# Neural-network predictions for known or invented materials (not simulated directly)

At the ML-DFT (r2SCAN) level, Ag<sub>4</sub>B<sub>5</sub>Co<sub>91</sub> glass (remark: a learned potential made the glass) shows a density of 8.85 g/cm³.

According to ML-r2SCAN+rVV10, amorphous Ta oxynitride with 37% N (remark: a learned potential made the glass) has a density of 8.69 g/cm³.